ML-r2SCAN+rVV10 predicts that amorphous LaTaTiAlO$_{x}$ (La:Ta:Ti:Al = 54:21:17:8) (remark: a learned potential made the glass) has an energy of formation from the elements of -3.55 eV per atom.

an ML model of a learned potential predicts that amorphous Sb89Mg11 oxide has a mass density of 4.32 g/cm^3.

ML-r2SCAN gives PtMoN2 (space group P-6m2) an E$_{form}$ of -0.22 eV per atom.

ML-r2SCAN with HSE06 band edges predicts that the V$_{3}$Si–ZnO(10-10) interface (remark: this method failed a lab check) has an n-type SBH of -0.12 eV.

ML-r2SCAN gives the Ga_Co + Co_Ga antisite pair in cubic LiCo$_{3}$Ga$_{4}$ (space group Im-3m) (charge: 0) a site-exchange energy for two neighboring atoms of 1.34 eV.

ML-HSE06 gives Zn vacancy in ZnBeGe2N4 (space group I-4) (remark: further charges may be stable) a (-1/0) defect level above the top of the valence band of 1.09 eV.

ML-r2SCAN+D3 predicts that amorphous Ge19Se67Te14 (remark: a learned potential made the glass) has a form. energy of -0.07 eV per atom.

an ML model of a dielectric-dependent hybrid + spin-orbit coupling predicts that a β-Al$_{0.75}$Ga$_{1.25}$O$_{3}$/β-Al$_{1.25}$In$_{0.25}$Ga$_{0.5}$O$_{3}$ heterostructure (substrate: β-Al$_{0.5}$Ga$_{1.5}$O$_{3}$(001)) (remark: this method failed a lab check) has a valence-band edge of β-Al$_{0.75}$Ga$_{1.25}$O$_{3}$ above that of β-Al$_{1.25}$In$_{0.25}$Ga$_{0.5}$O$_{3}$ of 0.13 eV.

ML-r2SCAN with HSE06's shift gives amorphous TiAlCaInO$_{x}$ (Ti:Al:Ca:In = 54:21:14:11) (remark: a learned potential made the glass; this method failed a lab check) an estimated Tauc gap energy E$_{T}$ of 4.27 eV.

ML-r2SCAN+rVV10 with HSE06 band edges predicts that the P6$_{3}$/mmc Mg(10-10)/F-43m CdTe(110) contact (remark: this method failed a lab check) has an n-type SBH of 0.14 eV.

ML-r2SCAN predicts that hexagonal Mg$_{6}$Nb$_{4}$Ge$_{3}$O$_{22}$ (space group P6$_{3}$mc) has an orientation-averaged linear expansion coefficient α(300 K) of 6.5 ×10⁻⁶ K⁻¹.

ML-r2SCAN gives an orthorhombic La$_{4}$GaSiN(001) slab (space group Cmcm) a vacuum work function of 2.47 eV.

ML-r2SCAN with HSE06 band edges predicts that interstitial Ag in MgO (space group Fm-3m) (in the growth that favours it most) (remark: further charges may be stable) has an E$_{form}$ (E$_{F}$ at midgap) of 8.04 eV.

ML-r2SCAN+rVV10 with HSE06 band edges gives Co on In's site in Ag2In2Te3S (space group C2) (in the growth that favours it most) (remark: further charges may be stable) an E$_{form}$ (E$_{F}$ at midgap) of 0.85 eV.

ML-r2SCAN gives cubic Lu$_{3}$O$_{4}$ (space group Fd-3m) a compression modulus of 152 GPa.

an ML model of a dielectric-dependent hybrid + spin-orbit coupling predicts that a β-Al$_{0.75}$Ga$_{1.25}$O$_{3}$/β-Al$_{1.25}$Ga$_{0.75}$O$_{3}$ heterostructure (substrate: β-In$_{0.25}$Ga$_{1.75}$O$_{3}$(010)) (remark: this method failed a lab check) has a valence-band edge of β-Al$_{0.75}$Ga$_{1.25}$O$_{3}$ above that of β-Al$_{1.25}$Ga$_{0.75}$O$_{3}$ of 0.10 eV.

ML-r2SCAN gives the Sr_Sc + Sc_Sr antisite pair in orthorhombic SrSc$_{2}$Ge$_{3}$O$_{10}$ (space group Pmm2) (charge: 0) a site-exchange energy for two neighboring atoms of 2.12 eV.

ML-r2SCAN+rVV10 predicts that Fm-3m Au(100) on I4/mcm Hf2Ge(211), fit 2 (remark: this method failed a lab check) has a separation work of 3.33 J/m^2.

ML-r2SCAN predicts that monoclinic Sr$_{3}$Rh$_{2}$Si$_{4}$ (space group C2/m) has a free-carrier plasma frequency of 3.19 eV.

ML-r2SCAN+rVV10 predicts that trigonal Zr$_{4}$Cu$_{9}$Pb$_{3}$O$_{20}$ (space group P-3) has an estimated electronic band gap of 0.66 eV.

ML-r2SCAN+rVV10 with HSE06 band edges predicts that the Pnma SrRuO$_{3}$(100)/Cmcm Sr$_{2}$Ta$_{2}$O$_{7}$(010) contact (remark: this method failed a lab check) has an n-type SBH of 0.62 eV.

ML-r2SCAN predicts that a neutral Al-site vacancy (V$_\text{Al}$) in orthorhombic CaInAl (space group Pnma) (aluminum-rich environment) has a formation enthalpy of 0.92 eV.

ML-r2SCAN predicts that Cs2GeF6 (space group P-3m1) has an effective mass of a hole (m*$_{h}$) of 24.1 m0.

ML-r2SCAN with HSE06 band edges gives a Sb-site vacancy (V$_\text{Sb}$) in monoclinic Zn$_{2}$Si$_{2}$As$_{3}$Sb (space group C2) (remark: further charges may be stable) a (0/+1) defect level above the top of the valence band of 0.27 eV.